ML-r2SCAN+rVV10 predicts that CdLu2Fr3Cl11 [R-3c] (remark: without LO-TO splitting) has a highest zone-center phonon of 296 cm-1.